Machine-learning estimates for possibly hypothetical materials (not first-principles results):

Compound & Symmetry & System & Functional & WF [eV] \\
\hline
Sc2NiSi & Fm-3m & (110) surface & ML-r2SCAN+rVV10 & 3.62 \\
Sc$_4$AsS$_4$(110) slab & I4/m, no. 87 & - & ML-DFT-r2SCAN & 3.47 \\
HfVAu$_4$ intermetallic & P4/mmm, no. 123 & (001) facet & ML-DFT-r2SCAN & 4.62 \\
Tm$_2$CdPb$_3$ intermetallic & Cmmm, no. 65 & (131) facet & ML-DFT-r2SCAN & 3.84 \\
Fe5N6 & Cmmm & (101) surface & ML-DFT-r2SCAN & 4.91 \\
Ga6Hg35Au9 & P4212 & (001) surface & ML-r2SCAN+D4 & 4.22 \\
calcium molybdenum antimonide CaMo$_6$Sb$_8$ & R$\bar{3}$, no. 148 & (10$\bar{1}$4) facet & ML-DFT-r2SCAN & 4.53 \\
Sr$_3$CaRh intermetallic & C222$_1$, no. 20 & (010) facet & ML-DFT-r2SCAN & 2.54 \\